# Neural-network predictions (not simulated directly)

We ran ML-r2SCAN+rVV10 on the CaZnTeS(11-20) surface [R3m] and found that its E_vac − E_VBM is 4.97 eV.
We ran ML-r2SCAN on the (10-1) surface of Co2V2O7 [P-1] and found that its E_vac − E_VBM is 6.43 eV.
We ran ML-r2SCAN on a (211) slab of BaSiO3 (barium metasilicate) [Pm-3m] and found that its E_vac − E_VBM is 5.12 eV.
When the (101) surface of ZnFe2GeN4 [I-42m] is calculated with ML-r2SCAN+rVV10, the E_vac − E_VBM is 5.13 eV.
When the (011) surface of AlPO4 [C2221] is calculated with ML-r2SCAN, the E_vac − E_VBM is 7.99 eV.
When the CsCeAgS3(110) surface [Cmcm] is calculated with ML-r2SCAN+rVV10, the E_vac − E_VBM is 4.13 eV.
We ran ML-r2SCAN on the K4AtO5(130) surface [I4] and found that its E_vac − E_VBM is 3.43 eV.
We ran ML-r2SCAN on the PtTiO4(011) surface [P2/c] and found that its E_vac − E_VBM is 6.48 eV.